Compound & Symmetry & Case & Theory & Remark & Result \\
\hline
Ti3Fe2Ge6O24Se & P1, triclinic & - & ML-DFT-HSE06 & - & predicted band gap Eg 3.5 eV \\
Cr5InSe8 & C2/m, monoclinic & - & ML-DFT-r2SCAN & - & predicted band gap Eg 0.4 eV \\
Be2Al3BS8 & C2 & (11-1) surface & ML-DFT-r2SCAN & - & ionization potential (IP) 6.4 eV \\
BeZn3O4 & Pmn2_1, orthorhombic & Al replacing Be & ML-r2SCAN with HSE06 band edges & further charges may be stable & ε(+1/0) − Ev 3.5 eV \\
amorphous Hf-Nb-Al-O (cation ratio Hf:Nb:Al = 43:41:16) & - & - & ML-r2SCAN+rVV10 & a learned potential made the glass & E 112 GPa \\
PrAgGe & Cm & (30-2) surface & ML-DFT-r2SCAN & - & surface energy per unit area 1.0 J/m2 \\
monolayer MoSSe (Se side down) on VTe2 & - & - & ML-r2SCAN+rVV10 with HSE06 band edges & this method failed a lab check & n-type Schottky barrier 1.2 eV \\
ZnCo3B & Pm-3m, cubic & - & ML-DFT-PBEsol & - & intrinsic resistivity at 300 K 43 uOhm cm \\
AgInO2(01-12) [R-3m]/CsGeI3(11-20) [R3m] heterointerface & - & - & ML-r2SCAN+rVV10 with HSE06 band edges & - & valence band lineup (AgInO2 measured from CsGeI3) -1.0 eV \\
Cr2AcNaO8 & I-4m2, tetragonal & - & ML-DFT-r2SCAN & without LO-TO splitting & ω_max(Γ) 975 1/cm \\
CaPtO3(001) [Cmcm] on top of BaS3(001) [P-42_1m], fit 2 & - & - & ML-r2SCAN+rVV10 & this method failed a lab check & interfacial work of separation 1.1 J/m2 \\
ZnCuTe2 & I-42d, tetragonal & Cu diffusing interstitially, ion charge: 1, path: the easiest & ML-r2SCAN+rVV10 on a learned potential's paths & - & migration barrier 0.2 eV \\